Machine-learning estimates for possibly hypothetical materials (not simulated directly)

With ML-r2SCAN meta-GGA, we obtain for BaHf8N16Sr7 in R-3m a me* in the ab plane of 0.31 mₑ.
With ML-r2SCAN meta-GGA, we obtain for Na3N in P6/mmm an atomic volume of 20.0 A^3/atom.
Calculations on Li3O4P in P-43m with ML-r2SCAN meta-GGA yield a maximum thickness-shear electromechanical coupling coefficient k² of 3.1 %.
Calculations on the BaK4O12U3 (100) surface in Im-3m (from the bulk band edges) with ML-r2SCAN meta-GGA yield an E_vac − E_CBM of 1.71 eV.
Calculations on the (10-1) surface of Er(OH)2Br in P21/m with ML-r2SCAN+rVV10 (remark: 4f levels left out) yield an estimated Eg,surf of 4.40 eV.
Calculations on Ir4Nb3V in P2/m with ML-r2SCAN meta-GGA yield a real part of the dielectric function at 633 nm of 10.2.
With ML-r2SCAN shifted to the HSE06 gap, we obtain for Fe2Ga6MnS12 in P21 a double refraction at long wavelengths of 0.042.
Calculations on I6O18Rb2Zr in R-3 with ML-r2SCAN shifted to the HSE06 gap yield an estimated blueshift of the absorption onset from the bandgap of 0.071 eV.